Surrogate-model predictions for known or invented materials:

Within ML-r2SCAN+U, MnCo(BO3)2 (space group #148) is found to have an in-plane electron effective mass m*ab of 4.0 m_e. Within ML-r2SCAN+U, Li6SmAmCr2Ga2O15 (space group #119) is found to have an in-plane electron effective mass m*ab of 12.6 m_e. Within ML-DFT (r2SCAN), TlBi(SO4)2 (space group I-42d) is found to have an in-plane electron effective mass m*ab of 1.85 m_e. Within ML-DFT (r2SCAN), K4Mg3CuO6 (space group I4cm) is found to have an in-plane electron effective mass m*ab of 19.8 m_e. Within ML-r2SCAN+rVV10, K2Na2Y3ScTe4S4 (space group #166) is found to have an in-plane electron effective mass m*ab of 0.57 m_e. Within ML-DFT (r2SCAN), NaLi3MgH6 (space group #166) is found to have an in-plane electron effective mass m*ab of 0.54 m_e. CaSnSO6 (space group #149) was studied in ML-DFT (r2SCAN), where its in-plane electron effective mass m*ab equals 0.52 m_e. Fe3AsOF9 (space group #113) was studied in ML-r2SCAN+U, where its in-plane electron effective mass m*ab equals 1.32 m_e.